Estimates, from a fitted model

Columns: ML-estimated forbidden gap [electron-volts]; ML-estimated volume per atom V₀ [Å³ per atom]; ML-estimated hardness [GPa]
Cu0.95Pd0.05Cl 2.9, 20, 0.74
CO4V 2.2, 10.9, 6.7
NNb2O5Sc 2.5, 11.3, 9.6
Ag2CdGeTe4 0.73, 31, 1.46
Fe2O5RbTb 1.8, 13.2, 6.5
IrLa3O7 0.59, 14.3, 7.9
Li12N9W2Y 3.0, 10.7, 5.5
MnO1.4S0.6 3.6, 13.4, 4.65
Al0.98Ga0.02P 2.5, 20, 7.1
C4HfO4 3.9, 15.4, 5.0
Hg3Mo3NbO13 3.1, 14.4, 3.43
O4RbSrV 3.8, 16.8, 2.96
Cu0.88Ga0.815Sn0.068Ge0.102S2 2.1, 19.1, 3.98
Nd2Be2Tl2ZnSe7 2.0, 25, 2.44
Ba2CaSb2 1.3, 40, 1.92
Mg0.4Zn0.6O 4.2, 11.9, 5.8
Cd0.3Hg0.5Se0.7O0.5 1.5, 22, 1.35
Hg3LaP3 [No. 194] 0.47, 24, 2.57
BiCeCs4F12 3.7, 20, 1.73
LaB0.06RhO2.94 1.3, 12.3, 10.1
Br4CdCu2 3.0, 27, 0.85
Gd3GaSO9 5.9, 12.3, 6.2
CeGeHMg 0.54, 19.0, 4.52
LiSb0.95Bi0.05Te2 0.17, 28, 0.85
O7P2Se 5.6, 12.9, 4.58
Ag3NbSe4 2.0, 28, 1.40
CuGa2O4 2.7, 10.3, 10.2
BiSe3Si 0.74, 27, 1.41
LiZn0.95Be0.05P 2.1, 16.0, 6.4
SmI2.4Br0.6 3.0, 38, 0.94
WS1.38Se0.62 [No. 160] 1.9, 18.5, 5.9
KP5 1.8, 25, 2.03